Estimates for ideal, clean interfaces

ML-estimated r2SCAN+rVV10 gives tetragonal Ta5Ge3(110) grown on cubic CoSi2(111) an interface separation energy of 3.59 J/m². ML-estimated r2SCAN+rVV10 predicts that CsCl-type NdZn(100) grown on tetragonal Cu2CdSnS4(001) (remark: this method failed a lab check: work of separation) has an interface separation energy of 2.73 J/m². ML-estimated r2SCAN+rVV10 predicts that Pmmn TaNi3(010) on P4/mcc TaTe4(100) has an interface separation energy of 2.29 J/m². ML-estimated r2SCAN+rVV10 predicts that cubic FeRh(111) grown on cubic CoSi(100) has an interface separation energy of 3.63 J/m². ML-estimated r2SCAN+rVV10 predicts that tetragonal Na2HgO2(110) grown on rhombohedral AlF3(10-14) has an interface separation energy of 0.77 J/m². ML-estimated r2SCAN+rVV10 gives rhombohedral Ti5Al2C3(0001) grown on monoclinic Ta2O5(100) (remark: this method failed a lab check: work of separation) an interface separation energy of 3.23 J/m². ML-estimated r2SCAN+rVV10 gives R-3m Cs2O(0001) on I4/mmm Ba2ZrO4(110) an interface separation energy of 0.28 J/m². ML-estimated r2SCAN+rVV10 predicts that orthorhombic Y3TaO7(110) grown on monoclinic BiVO4(110) has an interface separation energy of 1.14 J/m². ML-estimated r2SCAN+rVV10 gives chalcopyrite CaGeN2(110) grown on cubic AlP(110) an interface separation energy of 1.61 J/m². ML-estimated r2SCAN+rVV10 predicts that cubic PdCu3(111) grown on L21 Co2FeAl(111) has an interface separation energy of 3.24 J/m². ML-estimated r2SCAN+rVV10 gives trigonal ZrS2(0001) grown on zircon-type CaCrO4(100) an interface separation energy of 0.3 J/m². ML-estimated r2SCAN+rVV10 gives tetragonal MnF2(100) grown on cubic Ba2MgWO6(110) an interface separation energy of 1.12 J/m².